These calculated values have been blurred a little, so none is exact

According to approximate HSE06, a zirconium dopant on an aluminum site adjacent to a nitrogen self-interstitial in aluminium nitride (AlN) has a (2+/+) charge transition level above the VBM of 1.03 eV.